Surrogate-model predictions

Crystal  Symmetry  Case  Theory  Result
HfSiO4  I41/amd  Ba-Zn pair (BaHf–ZnSi)  ML-estimated DFT-HSE06  binding energy (> 0 is attractive) for E_F = E_v + E_g/2 -1.36 eV
beta-Si3N4  -  Be-H pair (Be(Si)–H(i))  estimated DFT-HSE06  binding energy (> 0 is attractive) for Be(Si)^{-1} + H(i)^{+1} -> (Be(Si)–H(i))^{0} 1.49 eV
zircon (ZrSiO4)  -  F-Mn pair (FO–MnSi)  estimated DFT-HSE06  binding energy (> 0 is attractive) for F(O)^{+1} + Mn(Si)^{+2} -> (F(O)–Mn(Si))^{+3} -0.39 eV
4H-SiC  -  Ag-Pt pair (AgC–PtC)  ML-DFT-HSE06  binding energy (> 0 is attractive) for Ag(C)^{-1} + Pt(C)^{+1} -> (Ag(C)–Pt(C))^{0} 1.88 eV
sinoite (Si2N2O)  -  Ca-Sr pair (CaSi–SrSi)  ML-predicted DFT-HSE06  binding energy (> 0 is attractive) for neutral pair from neutral constituents 2.19 eV
wurtzite AlN  P63mc  complex formed by Mg substituting for Al and a vanadium interstitial  estimated DFT-HSE06  binding energy (> 0 is attractive) for Mg(Al)^{-1} + vanadium(i)^{+1} -> (Mg(Al)–vanadium(i))^{0} 0.89 eV
baddeleyite (ZrO2)  -  Zn-O pair (Zn(Zr)–O(i))  ML-estimated DFT-HSE06  binding energy (> 0 is attractive) for Zn(Zr)^{0} + O(i)^{0} -> (Zn(Zr)–O(i))^{0} 1.49 eV
diamond (C)  -  Ni-O pair (Ni(i)–O(i))  ML-DFT-HSE06  binding energy (> 0 is attractive) for Ni(i)^{0} + O(i)^{0} -> (Ni(i)–O(i))^{0} 1.63 eV
alpha-quartz SiO2  P3221  interstitial F next to interstitial Na  surrogate DFT-HSE06  binding energy (> 0 is attractive) for F(i)^{-1} + Na(i)^{+1} -> (F(i)–Na(i))^{0} 1.41 eV
2H-WSe2  -  La-H pair (La(W)–H(i))  surrogate DFT-HSE06  binding energy (> 0 is attractive) for p-type limit, E_F = E_v 0.45 eV
bixbyite In2O3  Ia-3  C-Ni pair (C(O)–Ni(i))  ML-estimated DFT-HSE06  binding energy (> 0 is attractive) for C(O)^{+2} + Ni(i)^{+2} -> (C(O)–Ni(i))^{+4} 0.06 eV
cubic scandium sesquioxide  Ia-3, no. 206  Al substituting for Sc neighboring Na substituting for Sc  surrogate DFT-HSE06  binding energy (> 0 is attractive) for Al(Sc)^{0} + Na(Sc)^{0} -> (Al(Sc)–Na(Sc))^{0} 0.8 eV